Rough figures, taken from calculations and perturbed at random.

Q: What is the approximate HSE metastable trap depth E_c − E_t (0/-) for Hf on Y's site next to a vacancy of Y in cubic Y2O3 (Ia-3)? A: 4.38 eV.
Here the metastable trap depth E_c − E_t (-/2-) for the Cu-Al pair (Cu_i–Al_Si) in α-quartz silicon dioxide (remark: the host may rearrange around Al_Si–Cu_i(-2)) is given by approximate HSE as about 1.4 eV.
With the approximate HSE functional, the metastable trap depth E_c − E_t (+/0) for the H-vacancy pair (H_i–Vac_Zr) in zircon-type ZrSiO4 (remark: the host may rearrange around v_Zr–H_i(+1); the host may rearrange around v_Zr–H_i(0)) works out to about 4.9 eV.
Here the metastable trap depth E_c − E_t (0/-) for Ga on Al's site next to Ge on Al's site in wurtzite AlN (P63mc) is given by approximate HSE as 1.1 eV.
